Estimated by a model fitted to DFT

{"compound": "ZrSiO4", "space_group": "I41/amd", "system": "Mg on Zr's site next to N on O's site", "method": "estimated hybrid DFT (HSE06)", "remark": "shallow levels aren't counted", "acceptor level (−1/0) above E_v [eV]": 2.24}
{"compound": "baddeleyite-type hafnia", "system": "F-Na pair (F_O–Na_i)", "method": "estimated hybrid DFT (HSE06)", "remark": "shallow levels aren't counted", "transition level (0/+2) above E_v [eV]": 5.08}
{"compound": "α-quartz GeO2", "space_group": "P3121", "system": "Te on O's site next to Ti on Ge's site", "method": "ML-predicted hybrid DFT (HSE06)", "remark": "shallow levels aren't counted", "transition level (+3/+4) above E_v [eV]": 0.5}
{"compound": "HfSiO4", "space_group": "I41/amd", "system": "Si on Hf's site next to interstitial Cl", "method": "ML-predicted hybrid DFT (HSE06)", "remark": "shallow levels aren't counted", "triple donor level (+2/+3) above E_v [eV]": 0.3}
{"compound": "m-zirconium dioxide", "system": "Ni-W pair (Ni_Zr–W_Zr)", "method": "estimated hybrid DFT (HSE06)", "remark": "shallow levels aren't counted", "triple acceptor level (−3/−2) above E_v [eV]": 4.97}
{"compound": "3C-silicon carbide", "system": "Cl-Mg pair (Cl_C–Mg_C)", "method": "estimated hybrid DFT (HSE06)", "remark": "shallow levels aren't counted", "donor level (0/+1) above E_v [eV]": 2.13}
{"compound": "rutile TiO2", "space_group": "P42/mnm", "system": "Zn on Ti's site next to a vacancy of Ti", "method": "ML-estimated hybrid DFT (HSE06)", "remark": "shallow levels aren't counted", "transition level (−2/0) above E_v [eV]": 0.81}
{"compound": "α-quartz silicon dioxide", "space_group": "P3221, #154", "system": "Na-O pair (Na_i–O_i)", "method": "estimated hybrid DFT (HSE06)", "remark": "shallow levels aren't counted", "acceptor level (−1/0) above E_v [eV]": 3.26}
{"compound": "cubic yttria", "system": "Ga-Si pair (Ga_Y–Si_O)", "method": "ML-predicted hybrid DFT (HSE06)", "remark": "shallow levels aren't counted", "transition level (+2/+4) above E_v [eV]": 2.58}
{"compound": "theta-aluminum oxide", "space_group": "C2/m, #12", "system": "Be-La pair (Be_Al–La_Al)", "method": "estimated hybrid DFT (HSE06)", "remark": "shallow levels aren't counted", "donor level (0/+1) above E_v [eV]": 0.85}
{"compound": "rock salt magnesia", "system": "Se-vacancy pair (Se_O–V_O)", "method": "ML-estimated hybrid DFT (HSE06)", "remark": "shallow levels aren't counted", "donor level (0/+1) above E_v [eV]": 3.84}
{"compound": "C", "space_group": "Fd-3m", "system": "interstitial Cu next to interstitial Fe", "method": "ML-predicted hybrid DFT (HSE06)", "remark": "shallow levels aren't counted", "donor level (0/+1) above E_v [eV]": 3.21}
{"compound": "IGZO", "space_group": "P2/m, #10", "system": "Nb-Li pair (Nb_Zn–Li_i), atomically ordered alloy", "method": "ML-hybrid DFT (HSE06)", "remark": "shallow levels aren't counted", "triple donor level (+2/+3) above E_v [eV]": 2.27}
{"compound": "disilicon dinitride oxide", "space_group": "Cmc21, #36", "system": "P-Cr pair (P_Si–Cr_i)", "method": "estimated hybrid DFT (HSE06)", "remark": "shallow levels aren't counted", "double donor level (+1/+2) above E_v [eV]": 2.3}